None of the values below was calculated or measured; each is a machine-learned estimate of what the named method would yield. Some random noise has been added.

The surrogate r2SCAN functional places the segregation energy (energy change on moving the dopant from inside the semiconductor to its most stable interface site) for Mn at an interstitial site in the interfacial region of Ca (fcc)/Si(001) (remark: an idealized interface) at about -1.18 eV.
Surrogate r2SCAN+rVV10 puts the relaxed work of separation (cost per unit area of detaching the film, with the impurity on the more favourable face) for the Ag(001)/rutile-type MgF2(100) boundary decorated with an amount of O equivalent to 1/3 ML (remark: this method failed a lab check: a work of adhesion's change between two substrates) at 0.7 J/m².
We report the surrogate r2SCAN work of adhesion (energy per area to part the interface into relaxed surfaces, leaving the impurity where the energy is lower) for K(110) in contact with molybdenum disilicide-type WSi2(001) across an interface containing Si at a dose of 4.1e14 cm^-2 (remark: not checked against measurements) as 1.00 J/m2.
We report the surrogate HSE06 defect-pair binding energy (all species neutral, positive for attraction) for the nearest-neighbour configuration of a single W vacancy and P occupying one W site in bulk 2H-WS2 as about 0.8 eV.
In surrogate r2SCAN, the interfacial work of separation (both surfaces relaxed, impurity retained by the one that binds it more strongly) associated with the Pt3Sn(111)/rock salt-type TiC(001) stack with S at a coverage of 0.15 ML between the layers (remark: not checked against measurements) is 1.2 J/m².
We consider a substitutional Ga atom in the interfacial region of Rh2Ge/Si(001) (remark: an idealized interface), for which the surrogate r2SCAN segregation energy is -0.67 eV.
Q: What is the surrogate r2SCAN segregation energy per dopant atom for a single Ti interstitial at an interface site in the V3Si (A15)/SiGe(001) stack (remark: an idealized interface)? A: about -2.25 eV.
The value we adopt for the surrogate HSE06 neutral-state binding energy of one Nb atom in place of a host Si atom in the first coordination shell of the Ge-on-Si substitution in Si is 0.43 eV.
For an interstitial Ag atom added to a single Sb3V defect in germanium, the surrogate HSE06 capture energy (drop in energy on adding one neutral interstitial to the neutral cluster) is about 2.7 eV.
Our surrogate r2SCAN+rVV10 estimate of the relaxed work of separation for Ti(0001) in contact with WC-ended W2C(110) (ζ-Fe2N structure) across an interface containing Al impurities at 8.8e14 cm⁻² (remark: this method has passed no lab check, and failed one on pairs that react) is about 4.6 J/m2.
The surrogate HSE06 number for the defect-defect binding energy of the first-neighbour pair formed by the F_i defect and Cu at a site normally held by Si in SiGe, ordered as zinc blende (the real alloy is random) (remark: all defects neutral) is 1.10 eV.
Turning to a film of In(101) on TiSi-ended Ti5Si3(0001) (Mn5Si3 structure) with 5.6 atoms/nm² of F at the interface (remark: not checked against measurements), the surrogate r2SCAN relaxed film-substrate work of separation amounts to 0.8 J/m2.
Our surrogate r2SCAN+rVV10 estimate of the relaxed separation energy per unit area for the interface between Ru(0001) and TaN(10-10) (tungsten carbide structure) containing 0.47 ML of S (remark: this method has passed no lab check, and failed one on pairs that react) is 0.5 J/m².
The surrogate HSE06 data give the defect-pair binding energy for a pair of adjacent defects in SiGe comprising the B-on-Si substitution and substitutional Br on the Si site (remark: all defects neutral) as about 1.2 eV.
In the case of one Se atom in place of a host Si atom at the junction of La and Si(001) (remark: an idealized interface), the segregation energy (energy change on moving the dopant from inside the semiconductor to its most stable interface site) from surrogate r2SCAN is -3.08 eV.
What does surrogate r2SCAN give for the segregation energy (dopant energy at the best interface site minus that inside the semiconductor) of interstitial Au at the boundary between SiGe(001) and a film of La5Si3 (remark: an idealized interface)? -3.8 eV.
Evaluating the neutral-pair binding energy for a pair of adjacent defects in monolayer WS2 comprising Sn at a site normally held by W and Se substituting for S with surrogate HSE06 gives 0.8 eV.
For the pairing energy (isolated neutral defects minus neutral pair, positive if bound) for As at a site normally held by Cd with one Br atom in place of a host Te atom as its nearest neighbour in zinc-blende CdTe, the surrogate HSE06 value is 0.54 eV.
